Source of all values: a machine-learned model estimating the named method's output, not calculations or measurements. Some random noise has been added.

Q: What is the ML-predicted HSE06 pair binding energy (energy of the isolated neutral defects minus that of the neutral pair) for Na on the Si sublattice adjacent to Fe at an interstitial site in silicon? A: 2.7 eV.
In the case of a single Zn interstitial trapped by a monovacancy with three C substituted in its first shell in Ge, the interstitial trapping energy (energy before capture minus energy after, neutral charge states throughout) from ML-predicted HSE06 is 4.9 eV.
This section concerns a dopant-vacancy complex of composition Bi2SiV in germanium (remark: all defects neutral), whose total vacancy-dopant binding energy in ML-predicted HSE06 is about 3.24 eV.
What does ML-predicted HSE06 give for the binding energy of P occupying one Ge site and interstitial Li on neighbouring sites in SiGe (remark: all defects neutral)? about 0.14 eV.
In this work, the incremental binding energy (separate cluster and interstitial minus the combined complex, all neutral) for Cl at an interstitial site attached to a vacancy decorated with one In on adjacent substitutional sites in Si (Fd-3m) at the ML-predicted HSE06 level is about 2.8 eV.
Within ML-predicted HSE06, the pairwise binding energy for a defect pair in SiGe with the Au-on-Si substitution next to one Zr atom in place of a host Si atom (remark: all defects neutral) comes to 1.0 eV.
The interstitial trapping energy for interstitial H added to a vacancy decorated with two C on adjacent substitutional sites in silicon (remark: all defects neutral), according to ML-predicted HSE06, is 3.3 eV.
The predicted binding energy (neutral pair relative to its separate neutral parts, positive if bound) for the Ag interstitial paired with Fe at an interstitial site at nearest-neighbour distance in SiGe, ordered as zinc blende (the real alloy is random), using ML-predicted HSE06, is 0.3 eV.
Here the neutral-interstitial binding energy for a vacancy with two As on neighbouring lattice sites in silicon after capturing a single F interstitial is given by ML-predicted HSE06 as 2.7 eV.
The value we adopt for the ML-predicted HSE06 sequential binding energy (energy with which the preformed neutral cluster holds one further neutral interstitial) of the complex formed when interstitial W joins a vacancy with two Sn on neighbouring lattice sites in silicon is 2.5 eV.
The interstitial-to-cluster binding energy for the Bi3V cluster in Si with an interstitial Li atom attached (remark: all defects neutral), according to ML-predicted HSE06, is 1.0 eV.
